# Estimates from a network trained on simulations (not simulated directly)

GaSb/Hg0.1875Cd0.8125S0.875Se0.125 heterojunction on Hg0.0625Cd0.9375S(001) by ML-HSE06 + SOC (remark: this method failed a lab check) -> conduction band step from the first layer to the second layer -0.93 eV
In0.6875Al0.3125As0.875P0.125/MgS heterojunction on Hg0.25Zn0.75Se(001) by ML-HSE06 + SOC (remark: this method failed a lab check) -> conduction band step from the first layer to the second layer 0.72 eV
Zn0.375Mg0.625S/ZnSe on GaAs(001) by ML-HSE06 + SOC (remark: this method failed a lab check) -> conduction band step from the first layer to the second layer -0.37 eV
Ge/AlP heterojunction on GaAs(110) by ML-HSE06 + SOC (remark: this method failed a lab check) -> conduction band step from the first layer to the second layer -0.27 eV
GaAs0.25Sb0.75/InAs0.6875P0.3125 on InP(001) by ML-HSE06 + SOC (remark: this method failed a lab check) -> conduction band step from the first layer to the second layer -0.64 eV
Ga0.3125In0.6875As/GaSb0.4375As0.5625 heterojunction on InP(001) by ML-HSE06 + SOC (remark: this method failed a lab check) -> conduction band step from the first layer to the second layer 0.52 eV
Zn0.375Mg0.625S0.1875Te0.8125/InP on InAs(110) by ML-HSE06 + SOC (remark: this method failed a lab check) -> conduction band step from the first layer to the second layer -1.19 eV
In0.1875Al0.8125P/Si0.0625Ge0.84375Sn0.09375 on In0.1875Al0.8125As0.8125Sb0.1875(001) by ML-HSE06 + SOC (remark: this method failed a lab check) -> conduction band step from the first layer to the second layer -0.03 eV
Mg0.375Cd0.625Te/Mg0.75Cd0.25Te heterojunction on CdTe(001) by ML-HSE06 + SOC (remark: this method failed a lab check) -> conduction band step from the first layer to the second layer 0.36 eV
AlSb0.375As0.625/In0.625Al0.375As0.375Sb0.625 heterojunction on InP(001) by ML-HSE06 + SOC (remark: this method failed a lab check) -> conduction band step from the first layer to the second layer -0.12 eV
AlAs0.6875P0.3125/In0.25Ga0.75As0.875Sb0.125 on GaAs0.9375Sb0.0625(001) by ML-HSE06 + SOC (remark: this method failed a lab check) -> conduction band step from the first layer to the second layer -0.20 eV
AlP0.625As0.375/Ge0.21875Si0.78125 heterojunction on GaAs(110) by ML-HSE06 + SOC (remark: this method failed a lab check) -> conduction band step from the first layer to the second layer -0.13 eV